Estimates for ideal, clean interfaces

formula	method	remark	work of separation [J/m²]
Fm-3m AcH2(110) on Pm-3m RbAu(100)	ML-predicted r2SCAN+rVV10	this method failed a lab check: work of separation	0.87
PdHg(111) [P4/mmm] on top of Cr<sub>3</sub>Si(100) [Pm-3n]	ML-predicted r2SCAN+rVV10	-	3.18